ML-r²SCAN gives orthorhombic Li8Fe6CoNiAs8 [Cmmm] a direction-averaged coefficient of linear thermal expansion (CLTE) at 300 K of 19.7 ppm/°C.
ML-r2SCAN+rVV10 predicts that orthorhombic Ca2CO4 [Pnma] has a direction-averaged coefficient of linear thermal expansion (CLTE) at 300 K of 12.0 ppm/°C.
ML-r2SCAN, quasi-harmonic to first order gives tetragonal Sc4ZrS4 (scandium zirconium sulfide) [I4/m] an αV/3 at 300 K (r2SCAN) of 10.6 ppm/°C.
ML-r2SCAN, quasi-harmonic to first order gives trigonal BiNbO4 (bismuth niobate) [P3] an αV/3 at 300 K (r2SCAN) of 8.9 ppm/°C.
ML-r²SCAN predicts that triclinic VCu3Si8P12 [P1] has a direction-averaged coefficient of linear thermal expansion (CLTE) at 300 K of 6.0 ppm/°C.
ML-r2SCAN+rVV10, quasi-harmonic to first order predicts that monoclinic K4Sr3Mg6Cu2Sb7As [C2/c] has an αV/3 at 300 K (r2SCAN) of 16.6 ppm/°C.
ML-r²SCAN predicts that hexagonal Mn2Ge (manganese germanide) [P6_3/mmc] has a direction-averaged coefficient of linear thermal expansion (CLTE) at 300 K of 18.5 ppm/°C.
ML-r2SCAN+rVV10 gives Al4TeAs3S8 [R-3m] a direction-averaged coefficient of linear thermal expansion (CLTE) at 300 K of 12.5 ppm/°C.
ML-r2SCAN, quasi-harmonic to first order predicts that MgSi2S5 [Pmmn] has an αV/3 at 300 K (r2SCAN) of 14.3 ppm/°C.
ML-r2SCAN, quasi-harmonic to first order predicts that trigonal Bi3Al5O12 (bismuth aluminum oxide) [P3m1] has an αV/3 at 300 K (r2SCAN) of 7.2 ppm/°C.
ML-r2SCAN+rVV10 gives triclinic Al7In24GaSb32 (aluminum indium gallium antimonide) [P-1] a direction-averaged coefficient of linear thermal expansion (CLTE) at 300 K of 5.3 ppm/°C.
ML-r²SCAN gives Li2BeC3 [Pmma] a direction-averaged coefficient of linear thermal expansion (CLTE) at 300 K of 14.2 ppm/°C.
ML-r2SCAN+rVV10, quasi-harmonic to first order gives La3Se4 [I-43d] an αV/3 at 300 K (r2SCAN) of 16.2 ppm/°C.
ML-r2SCAN, quasi-harmonic to first order gives tetragonal MgGa2Al2 intermetallic [I4_1/amd] an αV/3 at 300 K (r2SCAN) of 18.2 ppm/°C.
ML-r2SCAN, quasi-harmonic to first order gives MgAg2 [I4/mmm] an αV/3 at 300 K (r2SCAN) of 20.9 ppm/°C.
ML-r2SCAN, quasi-harmonic to first order predicts that orthorhombic La5Y2Sn11Pd5Au [Pbam] has an αV/3 at 300 K (r2SCAN) of 13.4 ppm/°C.